Estimates, from a fitted model

For each compound: ML-estimated melting point T_m [K]; ML-estimated formation enthalpy [eV per atom]; ML-estimated volume per atom V₀ [Å³ per atom]
MnAs2: 1105 -0.27 17.56
DyFe₂Cl₉: 633 -1.54 26.0
Ca₀.₈₃Sr₀.₁₇F₂: 1524 -4.24 13.90
InCl₃: 681 -1.40 26.5
Na₈GeO₆ [R-3]: 1183 -1.75 13.98
Ga2GeO5: 1732 -2.16 11.76
Pr26Fe8In9: 991 -0.32 28.3
Ag₃SbO₄: 1054 -0.80 14.04